Estimated by a model fitted to DFT

Co-terminated CoSi(111)–Y(0001) interface by surrogate r2SCAN+rVV10 (remark: this method has passed no lab check, and failed one on pairs that react) → W<sub>sep</sub> 3.6 J/m2
quartz-structured GeO<sub>2</sub>(0001)–Cu(001) interface by surrogate r2SCAN+rVV10 (remark: this method failed a lab check: a work of adhesion's change between two substrates) → W<sub>sep</sub> 0.53 J/m2